Estimated by a model fitted to DFT

formula  space group  system  method  remark  result
tetragonal TiSrO3  I4/mcm, tetragonal  Te hopping between interstitial positions, charge state +2  ML-estimated HSE06  -  migration barrier 1.28 eV
monoclinic HfO2  P21/c, monoclinic  Ag-Sn pair (Ag_{Hf}–Sn_{Hf})  ML-estimated HSE06  shallow levels aren't counted  transition level below conduction band (+1/0) 5.22 eV
α-quartz SiO2  P3221, trigonal  As-vacancy pair (As_{O}–V_{O})  estimated HSE06  -  binding energy (positive if they attract) (As_O(+1) + v_O(0) → As_O–v_O(+1)) 2.73 eV
hexagonal La2O3  P-3m1, trigonal  Pd hopping between interstitial positions, charge state 0  estimated r²SCAN  -  migration barrier 0.68 eV
wurtzite GaN  -  Be-Cl pair (Be_{Ga}–Cl_{N})  surrogate HSE06  -  binding energy (positive if they attract) (Fermi level at the valence band's top) 1.58 eV
2H-MoS2  -  B-Ga pair (B_{Mo}–Ga_{S})  ML-HSE06  shallow levels aren't counted  transition level above valence band (0/-1) 0.42 eV
bixbyite In2O3  Ia-3, cubic  Fe-Mn pair (Fe_{i}–Mn_{i})  ML-HSE06  shallow levels aren't counted  transition level above valence band (+5/+4) 0.82 eV
alpha-Al2O3  R-3c, rhombohedral  Na-O pair (Na_{Al}–O_{i})  ML-estimated HSE06  shallow levels aren't counted  transition level above valence band (+1/0) 0.81 eV
zinc-blende Si0.5Ge0.5  -  Sn-Sr pair (Sn_{Ge}–Sr_{Si}), an ordered alloy  ML-predicted HSE06  -  binding energy (positive if they attract) (Sn_Ge(0) + Sr_Si(0) → Sn_Ge–Sr_Si(0)) 0.29 eV
wurtzite AlN  -  Cd-Al pair (Cd_{Al}–Al_{i})  ML-HSE06  shallow levels aren't counted  transition level above valence band (0/-2) 5.58 eV
c-Si  -  Te-Na pair (Te_{Si}–Na_{i})  estimated HSE06  shallow levels aren't counted  transition level above valence band (+2/+1) 0.36 eV
YOF  R-3m  Zr migration by the interstitial mechanism, rhombohedral, charge +2  ML-estimated HSE06  -  migration barrier 1.8 eV
ZnTe  F-43m  Lu on Zn's site next to O on Te's site  ML-predicted HSE06  -  binding energy (positive if they attract) (between neutral defects) 0.65 eV
4H-SiC  P63mc, hexagonal  Zn-N pair (Zn_{C}–N_{i})  ML-HSE06  -  binding energy (positive if they attract) (Zn_C(-2) + N_i(0) → Zn_C–N_i(-2)) 0.3 eV
InGaZnO4  P2/m  Si on In's site next to Sn on In's site, an ordered alloy  surrogate HSE06  -  binding energy (positive if they attract) (Si_In(+1) + Sn_In(+1) → Si_In–Sn_In(+2)) -0.28 eV
zircon-type ZrSiO4  I41/amd, tetragonal  S hopping between interstitial positions, charge state 0  ML-predicted r²SCAN  -  migration barrier 0.55 eV
ceria (CeO2)  Fm-3m, cubic  Ti-Cl pair (Ti_{Ce}–Cl_{i})  ML-HSE06  -  binding energy (positive if they attract) (between neutral defects) 1.04 eV
rhombohedral AlLaO3  -  Ge-F pair (Ge_{Al}–F_{i})  ML-predicted HSE06  -  binding energy (positive if they attract) (between neutral defects) 4.3 eV
cubic Sc2O3  -  Hf-Cl pair (Hf_{Sc}–Cl_{i})  ML-predicted HSE06  -  binding energy (positive if they attract) (Hf_Sc(+1) + Cl_i(0) → Hf_Sc–Cl_i(+1)) 0.16 eV
cubic Y2O3  Ia-3  Na on Y's site next to P on O's site  surrogate HSE06  shallow levels aren't counted  transition level above valence band (+5/+3) 1.03 eV
zinc-blende InP  F-43m, cubic  Al-Sb pair (Al_{In}–Sb_{In})  ML-estimated HSE06  -  binding energy (positive if they attract) (between neutral defects) 0.02 eV
sphalerite (ZnS)  -  Nb-vacancy pair (Nb_{Zn}–V_{S})  surrogate HSE06  -  binding energy (positive if they attract) (Nb_Zn(0) + v_S(0) → Nb_Zn–v_S(0)) 0.99 eV
tetragonal SnO  P4/nmm, tetragonal  Co hopping between interstitial positions, charge state 0  ML-r²SCAN  -  migration barrier 0.57 eV
anatase TiO2  -  P-Y pair (P_{O}–Y_{Ti})  surrogate HSE06  -  binding energy (positive if they attract) (P_O(-1) + Y_Ti(-1) → P_O–Y_Ti(-2)) -0.38 eV
hexagonal BN  -  Cl-H pair (Cl_{i}–H_{i})  estimated HSE06  -  binding energy (positive if they attract) (between neutral defects) 3.96 eV
α-quartz GeO2  P3121  F on O's site next to interstitial Co  surrogate HSE06  -  binding energy (positive if they attract) (between neutral defects) 3.27 eV
monoclinic ZrO2  -  N-O pair (N_{O}–O_{i})  ML-predicted HSE06  shallow levels aren't counted  transition level below conduction band (+3/+2) 3.44 eV
beta-Ga2O3  -  complex of an interstitial vanadium atom and an interstitial vanadium atom  ML-HSE06  shallow levels aren't counted  transition level above valence band (+1/0) 3.85 eV
2H-WS2  -  Be-Sr pair (Be_{W}–Sr_{W})  ML-predicted HSE06  -  binding energy (positive if they attract) (Be_W(-2) + Sr_W(-1) → Be_W–Sr_W(-3)) 0.66 eV
CuAu-I ordered In0.5Ga0.5As  P-4m2, tetragonal  K-Fe pair (K_{In}–Fe_{i}), an ordered alloy  estimated HSE06  -  binding energy (positive if they attract) (Fermi level at the valence band's top) 0.59 eV
MgO (magnesium oxide)  Fm-3m, cubic  Mn-Co pair (Mn_{Mg}–Co_{i})  estimated HSE06  -  binding energy (positive if they attract) (Mn_Mg(+2) + Co_i(+3) → Mn_Mg–Co_i(+5)) -2.07 eV
rutile SnO2  P42/mnm, tetragonal  Ag-Ag pair (Ag_{Sn}–Ag_{Sn})  ML-HSE06  shallow levels aren't counted  transition level above valence band (-2/-3) 2.03 eV